NaLaV$_{15}$Sb$_{4}$ (I$\bar{4}$m2) by ML-r2SCAN => ħω_p 1.7 eV
C$_{13}$H$_{9}$BrN$_{2}$O$_{2}$ (P2$_{1}$) by ML-r2SCAN (remark: without LO-TO splitting) => ω$_{max}$(Γ) 3171 1/cm